Machine-learning estimates for materials that may not exist (not calculations)

compound, functional, remark, result
non-crystalline B70Si15C10N5 (2.025 g/cm3), ML-r²SCAN+rVV10, a learned potential made the glass, Young's modulus 181 GPa
film of SnSb2Te4(0001) [R-3m] on Th2N2Te(101) [I4/mmm], ML-r²SCAN+rVV10, this method failed a lab check, work of separation 0.45 J/m²